ML estimates for materials that may not exist (not simulated directly):

amorphous Fe69P23Ti8 oxide / ML-r²SCAN+rVV10 (remark: a learned potential made the glass) / density ρ 4.11 g/cm3
glassy Co0.66Hf0.17Si0.17 / ML-DFT-r2SCAN (remark: a learned potential made the glass) / density ρ 9.81 g/cm3
amorphous Zr64Cu27W9 / ML-DFT-r2SCAN (remark: a learned potential made the glass) / density ρ 7.88 g/cm3
As0.5Ag0.26Al0.2P0.04 glass / ML-r²SCAN+rVV10 (remark: a learned potential made the glass) / density ρ 5.79 g/cm3
amorphous Al52Si48 oxynitride with 50% N / ML-r²SCAN+rVV10 (remark: a learned potential made the glass) / density ρ 2.98 g/cm3
Ge0.46Se0.33Sn0.21 glass / ML-r²SCAN+rVV10 (remark: a learned potential made the glass) / density ρ 5.33 g/cm3
Al0.56La0.28Hf0.16O1.58 glass / ML-r²SCAN+rVV10 (remark: a learned potential made the glass) / density ρ 5.33 g/cm3
amorphous Ti12Se44As44 / ML-r²SCAN+rVV10 (remark: a learned potential made the glass) / density ρ 4.46 g/cm3
Si0.58Zn0.21Ga0.21O1.68 glass / ML-r²SCAN+rVV10 (remark: a learned potential made the glass) / density ρ 3.20 g/cm3
Ge0.87Al0.13O1.94 glass / ML-r²SCAN+rVV10 (remark: a learned potential made the glass) / density ρ 3.57 g/cm3
amorphous Cr83Al17 oxide / ML-r²SCAN+rVV10 (remark: a learned potential made the glass) / density ρ 3.84 g/cm3
amorphous Ge44S21Te15Se20 / ML-r²SCAN+rVV10 (remark: a learned potential made the glass) / density ρ 4.43 g/cm3
Te0.38Si0.29Ge0.19Se0.14 glass / ML-r²SCAN+rVV10 (remark: a learned potential made the glass) / density ρ 4.39 g/cm3
amorphous Si67K21Ge8Pb4 oxide / ML-r²SCAN+rVV10 (remark: a learned potential made the glass) / density ρ 2.59 g/cm3
amorphous Ge30In9Te28Se33 / ML-r²SCAN+rVV10 (remark: a learned potential made the glass) / density ρ 5.12 g/cm3
Hf0.84Ta0.08Zr0.05Te0.03O2.04 glass / ML-r²SCAN+rVV10 (remark: a learned potential made the glass) / density ρ 9.08 g/cm3